# Surrogate-model predictions for possibly hypothetical materials

Crystal & Method & Free energy of segregation to grain boundaries [eV] \\
\hline
Al alloyed with Mg (T = 900 K) & ML-r²SCAN & -0.3 \\
Ti alloyed with Hf (T = 800 K) & ML-r²SCAN & -0.1 \\
Co alloyed with Cd (T = 850 K) & ML-r²SCAN & -0.7 \\
Pd alloyed with As (T = 800 K) & ML-r²SCAN & -0.6 \\
Cu alloyed with N (T = 800 K) & ML-r²SCAN & -0.6 \\
Au alloyed with I (T = 500 K) & ML-r²SCAN & -0.7 \\
Ta alloyed with I (T = 600 K) & ML-r²SCAN & -1.2 \\
Pt alloyed with P (T = 400 K) & ML-r²SCAN & -1.5 \\
Ir alloyed with La (T = 600 K) & ML-r²SCAN & -2.2 \\
Ta in Ru at 500 K & ML-r²SCAN & -0.3 \\
Zr in Ta at 750 K & ML-r²SCAN & -0.5 \\
Ru alloyed with K (T = 400 K) & ML-r²SCAN & -1.8 \\
Co alloyed with Zn (T = 400 K) & ML-r²SCAN & -0.2 \\
Ag alloyed with In (T = 550 K) & ML-r²SCAN & -0.1 \\
N in W at 600 K & ML-r²SCAN & -2.8 \\
Ag alloyed with Hg (T = 400 K) & ML-r²SCAN & -0.2 \\
H in Ag at 900 K & ML-r²SCAN & 0.0 \\
H in Au at 650 K & ML-r²SCAN & -0.1 \\
Ag alloyed with Sr (T = 400 K) & ML-r²SCAN & -1.0 \\
W alloyed with Al (T = 900 K) & ML-r²SCAN & -0.5 \\
Tc in Ni at 400 K & ML-r²SCAN & -0.2 \\
Rh alloyed with La (T = 650 K) & ML-r²SCAN & -1.8 \\
Ti alloyed with Sb (T = 850 K) & ML-r²SCAN & -0.3 \\
Al in Au at 650 K & ML-r²SCAN & -0.3 \\
Cu alloyed with Te (T = 600 K) & ML-r²SCAN & -0.9 \\
Pd alloyed with Rh (T = 650 K) & ML-r²SCAN & -0.1 \\
Bi in Co at 550 K & ML-r²SCAN & -1.1 \\
Au alloyed with Zn (T = 550 K) & ML-r²SCAN & -0.2 \\
Ti alloyed with Mn (T = 900 K) & ML-r²SCAN & -0.2 \\
In in Ag at 800 K & ML-r²SCAN & -0.1 \\
V solute in hcp Co at 900 K & ML-r²SCAN & -0.2 \\
Al alloyed with Hf (T = 750 K) & ML-r²SCAN & -0.3 \\